Estimated by a model fitted to DFT

surrogate r2SCAN+rVV10 gives hexagonal Mg(0001)/wurtzite-derived Zn<sub>2</sub>PN<sub>3</sub>(100) (remark: this method failed a lab check: work of separation) a work of separation W<sub>sep</sub> of 1.3 J m⁻². surrogate r2SCAN+rVV10 gives 413 MAX phase AlTi<sub>4</sub>N<sub>3</sub>(0001)/hexagonal MoTe<sub>2</sub>(0001) (remark: this method failed a lab check: work of separation) a work of separation W<sub>sep</sub> of 1.92 J m⁻². surrogate r2SCAN+rVV10 predicts that the Nb(110)–C-terminated ζ-Fe2N-structured W<sub>2</sub>C(110) interface (remark: this method has passed no lab check, and failed one on pairs that react) has a work of separation W<sub>sep</sub> of 4.54 J m⁻². surrogate r2SCAN+rVV10 predicts that tetragonal FeNi(100)/orthorhombic PtGe<sub>2</sub>(101) has a work of separation W<sub>sep</sub> of 2.76 J m⁻². surrogate r2SCAN+rVV10 predicts that the Au(111)–wolframite-structured ZnWO<sub>4</sub>(010) interface (remark: this method failed a lab check: a work of adhesion's change between two substrates) has a work of separation W<sub>sep</sub> of 0.54 J m⁻². surrogate r2SCAN+rVV10 gives the Ta(110)–Si-terminated FeSi-structured CoSi(111) interface (remark: this method has passed no lab check, and failed one on pairs that react) a work of separation W<sub>sep</sub> of 4.75 J m⁻². surrogate r2SCAN+rVV10 gives FeB-type TiB(001)/cubic LaNi<sub>2</sub>(111) a work of separation W<sub>sep</sub> of 2.96 J m⁻². surrogate r2SCAN+rVV10 predicts that rhombohedral Pt<sub>2</sub>Te<sub>3</sub>(0001)/orthorhombic LaYO<sub>3</sub>(110) (remark: this method failed a lab check: work of separation) has a work of separation W<sub>sep</sub> of 0.37 J m⁻². surrogate r2SCAN+rVV10 predicts that P63/mmc MgMoN2(10-10) on I41/amd YPO4(100) has a work of separation W<sub>sep</sub> of 0.86 J m⁻². surrogate r2SCAN+rVV10 predicts that P4/mmm TiAlN2(001) [rock salt (100)] on Pm-3m Sc3InN(100) has a work of separation W<sub>sep</sub> of 2.27 J m⁻². surrogate r2SCAN+rVV10 gives the Al<sub>3</sub>Sc(111)–MnP-structured NiGe(011) interface (remark: this method has passed no lab check, and failed one on pairs that react) a work of separation W<sub>sep</sub> of 2.36 J m⁻². surrogate r2SCAN+rVV10 predicts that Pm-3m LaPb3(100) on Pm-3m TbMg(100) has a work of separation W<sub>sep</sub> of 2.1 J m⁻². surrogate r2SCAN+rVV10 predicts that hexagonal CrSb(10-10)/hexagonal Tm(10-10) has a work of separation W<sub>sep</sub> of 2.59 J m⁻². surrogate r2SCAN+rVV10 predicts that P6222 NbSi2(10-10) on Im-3m Mo(110) has a work of separation W<sub>sep</sub> of 4.23 J m⁻². surrogate r2SCAN+rVV10 predicts that tetragonal FeNi(001)/trirutile MgSb<sub>2</sub>O<sub>6</sub>(001) (remark: this method failed a lab check: work of separation) has a work of separation W<sub>sep</sub> of 3.95 J m⁻². surrogate r2SCAN+rVV10 gives orthorhombic NiSi(011)/cubic Fe(110) a work of separation W<sub>sep</sub> of 3.9 J m⁻².